Machine-learning estimates, not calculations

{"compound": "cubic Yb(100) deposited on orthorhombic LaGaO3(001)", "method": "ML-estimated r2SCAN+rVV10", "remark": "this method failed a lab check: work of separation", "work of separation [J/m²]": 1.78}
{"compound": "B2 NdCd(111) deposited on hexagonal TaB2(0001)", "method": "ML-estimated r2SCAN+rVV10", "work of separation [J/m²]": 3.77}
{"compound": "I4/mmm Ba3In2O6(001) on I-42d MgGeAs2(001)", "method": "ML-estimated r2SCAN+rVV10", "work of separation [J/m²]": 1.23}
{"compound": "cubic ZrIr3(111) deposited on cubic Mo3Ge(110)", "method": "ML-estimated r2SCAN+rVV10", "work of separation [J/m²]": 4.71}
{"compound": "tetragonal Zr3GeO8(101) deposited on foordite SnNb2O6(100)", "method": "ML-estimated r2SCAN+rVV10", "work of separation [J/m²]": 1.23}
{"compound": "hexagonal AlB2(0001) deposited on CuAu-type NbIr(110)", "method": "ML-estimated r2SCAN+rVV10", "work of separation [J/m²]": 5.02}
{"compound": "hexagonal Zn(0001) deposited on rhombohedral NiS(02-21)", "method": "ML-estimated r2SCAN+rVV10", "work of separation [J/m²]": 1.24}
{"compound": "B2 YbIn(110) deposited on full-Heusler Co2MnAl(100)", "method": "ML-estimated r2SCAN+rVV10", "work of separation [J/m²]": 2.91}
{"compound": "orthorhombic PtSi(011) deposited on tetragonal Mo2B(101)", "method": "ML-estimated r2SCAN+rVV10", "work of separation [J/m²]": 3.61}
{"compound": "tetragonal MoB(001) deposited on tetragonal AcOBr(001)", "method": "ML-estimated r2SCAN+rVV10", "remark": "this method failed a lab check: work of separation", "work of separation [J/m²]": 0.56}
{"compound": "hexagonal Pt2Ge(11-21) deposited on orthorhombic BaAg2(011)", "method": "ML-estimated r2SCAN+rVV10", "work of separation [J/m²]": 1.93}
{"compound": "cubic Ta3Al2C(100) deposited on A15 W(100)", "method": "ML-estimated r2SCAN+rVV10", "work of separation [J/m²]": 5.61}
{"compound": "monoclinic NbTe2(20-1) deposited on rhombohedral Sb(0001)", "method": "ML-estimated r2SCAN+rVV10", "work of separation [J/m²]": 0.34}
{"compound": "I41/amd ScVO4(101) on Fm-3m CaF2(111)", "method": "ML-estimated r2SCAN+rVV10", "work of separation [J/m²]": 0.86}
{"compound": "Fm-3m Ag(100) on I222 Ag2BaSnSe4(001)", "method": "ML-estimated r2SCAN+rVV10", "remark": "this method failed a lab check: work of separation", "work of separation [J/m²]": 0.79}
{"compound": "hexagonal Re(0001) deposited on tetragonal LaOF(100)", "method": "ML-estimated r2SCAN+rVV10", "remark": "this method failed a lab check: work of separation", "work of separation [J/m²]": 1.12}
{"compound": "cubic NiAl(110) deposited on tetragonal ZnSiAs2(110)", "method": "ML-estimated r2SCAN+rVV10", "remark": "this method failed a lab check: work of separation", "work of separation [J/m²]": 1.47}
{"compound": "cubic PrH2(111) deposited on rutile-type IrO2(101)", "method": "ML-estimated r2SCAN+rVV10", "work of separation [J/m²]": 3.76}
{"compound": "orthorhombic NiSi(001) deposited on monoclinic Pd7Se2(001)", "method": "ML-estimated r2SCAN+rVV10", "work of separation [J/m²]": 3.38}
{"compound": "Al(111) on SrF2(111) (fluorite structure)", "method": "ML-estimated r2SCAN+rVV10", "remark": "this method failed a lab check: a work of adhesion's change between two substrates", "work of separation [J/m²]": 0.43}
{"compound": "monoclinic MoO2(10-1) deposited on tetragonal Sr4As2O(101)", "method": "ML-estimated r2SCAN+rVV10", "remark": "this method failed a lab check: work of separation", "work of separation [J/m²]": 1.14}
{"compound": "Im-3m Ta(110) on P42/m PdS(101)", "method": "ML-estimated r2SCAN+rVV10", "remark": "this method failed a lab check: work of separation", "work of separation [J/m²]": 3.97}
{"compound": "I4/mcm W2B(001) on Pnma CaTiO3(010)", "method": "ML-estimated r2SCAN+rVV10", "remark": "this method failed a lab check: work of separation", "work of separation [J/m²]": 3.81}
{"compound": "cubic perovskite KMgH3(110) deposited on cubic CeO2(110)", "method": "ML-estimated r2SCAN+rVV10", "work of separation [J/m²]": 1}
{"compound": "pyrite CuS2(100) deposited on body-centered cubic W(110)", "method": "ML-estimated r2SCAN+rVV10", "work of separation [J/m²]": 3.36}
{"compound": "tetragonal MoSi2(101) deposited on cubic La2Hf2O7(110)", "method": "ML-estimated r2SCAN+rVV10", "remark": "this method failed a lab check: work of separation", "work of separation [J/m²]": 0.97}
{"compound": "hexagonal Nb2GaC(0001) deposited on β-Zr2N2S(0001)", "method": "ML-estimated r2SCAN+rVV10", "remark": "this method failed a lab check: work of separation", "work of separation [J/m²]": 3.63}
{"compound": "orthorhombic Bi2SiO5(110) deposited on orthorhombic SrSnO3(010)", "method": "ML-estimated r2SCAN+rVV10", "work of separation [J/m²]": 1.31}
{"compound": "hexagonal Hf(10-11) deposited on orthorhombic BaAu2P4(011)", "method": "ML-estimated r2SCAN+rVV10", "remark": "this method failed a lab check: work of separation", "work of separation [J/m²]": 3.01}
{"compound": "body-centered cubic Nb(110) deposited on monoclinic NbAs2(001)", "method": "ML-estimated r2SCAN+rVV10", "work of separation [J/m²]": 3.99}
{"compound": "α-V3S(100) deposited on face-centered cubic Pb(110)", "method": "ML-estimated r2SCAN+rVV10", "work of separation [J/m²]": 1.89}
{"compound": "cubic BeSe(100) deposited on t-ZrO2(001)", "method": "ML-estimated r2SCAN+rVV10", "work of separation [J/m²]": 2}